Machine-learning estimates, not calculations

Q: What does ML-HSE06 hybrid DFT give for a Sb–Cu defect pair (SbW–CuW) in 2H-tungsten diselenide [P63/mmc, #194] (remark: shallow levels aren't counted)?
A: The charge-state transition level (-2/-3) referenced to the VBM is 1.24 eV.

Q: What does ML-HSE06 hybrid DFT give for a K–Ge defect pair (KIn–GeIn) in bixbyite indium oxide?
A: The E_bind for neutral pair from neutral constituents (energy cost of separating the pair) is 2.69 eV.

Q: What does ML-HSE06 hybrid DFT give for Ag on Si's site next to interstitial F in 4H-SiC [P63mc]?
A: The E_bind for (Ag_{Si}-F_{i})′ from Ag_{Si}^{×} + F_{i}′ (energy cost of separating the pair) is 1.25 eV.

Task: estimate the estimated r2SCAN meta-GGA result for N migration by the interstitial mechanism in HfO2 [P21/c] (monoclinic, charge -3).
Answer: migration barrier 2.07 eV

Q: What does surrogate HSE06 hybrid DFT give for Br hopping between interstitial positions in zircon-type ZrSiO4 (q = +3)?
A: The migration barrier is 0.83 eV.

Task: estimate the ML-HSE06 hybrid DFT result for Ti on Ca's site next to Y on Ca's site in CaF2 [Fm-3m].
Answer: E_bind for neutral pair from neutral constituents (energy cost of separating the pair) 0.63 eV

Task: estimate the ML-r2SCAN meta-GGA result for Au hopping between interstitial positions in β-silicon nitride (q = 0).
Answer: migration barrier 0.24 eV

Task: estimate the surrogate r2SCAN meta-GGA result for N hopping between interstitial positions in wurtzite beryllium oxide (q = +3).
Answer: migration barrier 2.18 eV

Task: estimate the estimated HSE06 hybrid DFT result for a vacancy–Sn defect pair (VAs–SnAl) in B3 aluminum arsenide (remark: shallow levels aren't counted).
Answer: charge-state transition level (+2/0) referenced to the VBM 0.95 eV

Task: estimate the ML-HSE06 hybrid DFT result for a W–Cu defect pair (WGa–CuGa) in CuAu-type In0.5Ga0.5As (long-range-ordered alloy).
Answer: E_bind for E_F = E_v + E_g/2 (energy cost of separating the pair) 0.84 eV

Task: estimate the ML-HSE06 hybrid DFT result for a Ni–Mg defect pair (Ni_{i}–Mg_{Ge}) in diamond-cubic germanium [Fd-3m, #227].
Answer: E_bind for (Mg_{Ge}-Ni_{i})′′ from Mg_{Ge}′′ + Ni_{i}^{×} (energy cost of separating the pair) 0.25 eV

Q: What does ML-predicted HSE06 hybrid DFT give for an O–Ag defect pair (O_{i}–Ag_{La}) in hexagonal lanthanum oxide [P-3m1, #164]?
A: The E_bind for neutral pair from neutral constituents (energy cost of separating the pair) is 0.81 eV.

Task: estimate the surrogate HSE06 hybrid DFT result for a Cr–vacancy defect pair (Cr_{i}–V_{Si}) in diamond cubic silicon (remark: shallow levels aren't counted).
Answer: charge-state transition level (+1/0) referenced to the VBM 0.27 eV

Q: What does ML-predicted HSE06 hybrid DFT give for a K atom occupying a Zn lattice site adjacent to a vacancy on the Zn sublattice in indium gallium zinc oxide (InGaZnO4) [P2/m, #10] (modeled as an ordered alloy)?
A: The E_bind for neutral pair from neutral constituents (energy cost of separating the pair) is 2.19 eV.

Q: What does surrogate HSE06 hybrid DFT give for interstitial F next to interstitial Li in wurtzite GaN [P63mc]?
A: The E_bind for neutral pair from neutral constituents (energy cost of separating the pair) is 3.43 eV.

Q: What does estimated HSE06 hybrid DFT give for a H–Be defect pair (H_{i}–Be_{Al}) in sapphire (alumina)?
A: The E_bind for p-type limit, E_F = E_v (energy cost of separating the pair) is 0.02 eV.